tetragonal Ce2AsS2 (I4/mmm) | ML-r²SCAN | formation energy -2.05 eV per atom
amorphous Si-Al-O-N (cation ratio Si:Al = 92:8, N/(N+O) = 0.29) | ML-r²SCAN (remark: a learned potential made the glass) | predicted gap with tail states 3.90 eV
double-layer V | ML-r2SCAN+rVV10 (remark: this method failed a lab check) | work of separation 0.400 J/m²
(100) tetragonal AlPO4 surface (P-421c) | ML-r²SCAN | ionization potential 8.09 eV